a crystalline V<sub>3</sub>MoN<sub>4</sub> gate electrode on Al<sub>2</sub>O<sub>3</sub>, with 4.5 interfacial O atoms per nm² was studied in ML-DFT (r2SCAN) (remark: a learned potential made the glass), where its unrelaxed W<sub>ad</sub> equals 2.89 J/m^2. an Y<sub>3</sub>Ru gate electrode on HfO<sub>2</sub> was studied in ML-DFT (r2SCAN) (remark: a learned potential made the glass), where its unrelaxed W<sub>ad</sub> equals 3.40 J/m^2. Within ML-DFT (r2SCAN), a crystalline HfZrN<sub>2</sub> gate electrode on HfSiO<sub>4</sub>, with 4.5 interfacial O atoms per nm² (remark: a learned potential made the glass) is found to have an unrelaxed W<sub>ad</sub> of 3.40 J/m^2. a crystalline Ta<sub>3</sub>Pb gate electrode on HfO<sub>2</sub> was studied in ML-DFT (r2SCAN) (remark: a learned potential made the glass), where its unrelaxed W<sub>ad</sub> equals 2.30 J/m^2. a NiTl gate electrode on SiO<sub>2</sub> was studied in ML-DFT (r2SCAN) (remark: a learned potential made the glass), where its unrelaxed W<sub>ad</sub> equals 0.06 J/m^2. a crystalline TaW gate electrode on Al<sub>2</sub>O<sub>3</sub> was studied in ML-DFT (r2SCAN) (remark: a learned potential made the glass), where its unrelaxed W<sub>ad</sub> equals 3.03 J/m^2. largely disordered LaTi on amorphous HfSiO4 with 7 O/nm² between them was studied in ML-DFT (r2SCAN) (remark: a learned potential made the glass), where its unrelaxed W<sub>ad</sub> equals 2.60 J/m^2. Within ML-DFT (r2SCAN), a WPd gate electrode on ZrO<sub>2</sub> (remark: a learned potential made the glass) is found to have an unrelaxed W<sub>ad</sub> of 1.68 J/m^2. Within ML-DFT (r2SCAN), an Os<sub>3</sub>Ag gate electrode on ZrO<sub>2</sub> (remark: a learned potential made the glass) is found to have an unrelaxed W<sub>ad</sub> of 1.12 J/m^2. Within ML-DFT (r2SCAN), a Sr<sub>3</sub>Fe gate electrode on SiO<sub>2</sub> (remark: a learned potential made the glass) is found to have an unrelaxed W<sub>ad</sub> of 2.81 J/m^2. Within ML-DFT (r2SCAN), a crystalline Ag<sub>3</sub>Pb gate electrode on ZrO<sub>2</sub> (remark: a learned potential made the glass) is found to have an unrelaxed W<sub>ad</sub> of 0.35 J/m^2. Within ML-DFT (r2SCAN), a crystalline Ru<sub>3</sub>Nb gate electrode on Al<sub>2</sub>O<sub>3</sub>, with 2 interfacial O atoms per nm² (remark: a learned potential made the glass) is found to have an unrelaxed W<sub>ad</sub> of 2.23 J/m^2. Within ML-DFT (r2SCAN), a crystalline LuOsC<sub>2</sub> gate electrode on ZrO<sub>2</sub>, with 7 interfacial O atoms per nm² (remark: a learned potential made the glass) is found to have an unrelaxed W<sub>ad</sub> of 3.43 J/m^2. a crystalline Pt<sub>3</sub>Co gate electrode on HfSiO<sub>4</sub>, with 7 interfacial O atoms per nm² was studied in ML-DFT (r2SCAN) (remark: a learned potential made the glass), where its unrelaxed W<sub>ad</sub> equals 1.08 J/m^2. Within ML-DFT (r2SCAN), a crystalline Ir<sub>3</sub>Cu gate electrode on Al<sub>2</sub>O<sub>3</sub> (remark: a learned potential made the glass) is found to have an unrelaxed W<sub>ad</sub> of 1.23 J/m^2. Ta3Y on amorphous HfO2 with 2 O/nm² between them was studied in ML-DFT (r2SCAN) (remark: a learned potential made the glass), where its unrelaxed W<sub>ad</sub> equals 3.52 J/m^2. Within ML-DFT (r2SCAN), a Rh<sub>3</sub>W gate electrode on HfO<sub>2</sub> (remark: a learned potential made the glass) is found to have an unrelaxed W<sub>ad</sub> of 1.81 J/m^2. a TiBe gate electrode on Al<sub>2</sub>O<sub>3</sub> was studied in ML-DFT (r2SCAN) (remark: a learned potential made the glass), where its unrelaxed W<sub>ad</sub> equals 3.55 J/m^2. Within ML-DFT (r2SCAN), a BeTi gate electrode on Al<sub>2</sub>O<sub>3</sub> (remark: a learned potential made the glass) is found to have an unrelaxed W<sub>ad</sub> of 3.61 J/m^2. Within ML-DFT (r2SCAN), a Nb<sub>3</sub>Ta gate electrode on ZrO<sub>2</sub>, with 7 interfacial O atoms per nm² (remark: a learned potential made the glass) is found to have an unrelaxed W<sub>ad</sub> of 3.07 J/m^2. a HfTi gate electrode on Al<sub>2</sub>O<sub>3</sub>, with 7 interfacial O atoms per nm² was studied in ML-DFT (r2SCAN) (remark: a learned potential made the glass), where its unrelaxed W<sub>ad</sub> equals 2.51 J/m^2. Within ML-DFT (r2SCAN), a crystalline MoRe gate electrode on Al<sub>2</sub>O<sub>3</sub>, with 2 interfacial O atoms per nm² (remark: a learned potential made the glass) is found to have an unrelaxed W<sub>ad</sub> of 2.09 J/m^2. a crystalline NbAlN<sub>2</sub> gate electrode on Al<sub>2</sub>O<sub>3</sub>, with 7 interfacial O atoms per nm² was studied in ML-DFT (r2SCAN) (remark: a learned potential made the glass), where its unrelaxed W<sub>ad</sub> equals 4.30 J/m^2. Within ML-DFT (r2SCAN), a crystalline Sc<sub>3</sub>VN<sub>4</sub> gate electrode on ZrO<sub>2</sub>, with 2 interfacial O atoms per nm² (remark: a learned potential made the glass) is found to have an unrelaxed W<sub>ad</sub> of 4.02 J/m^2.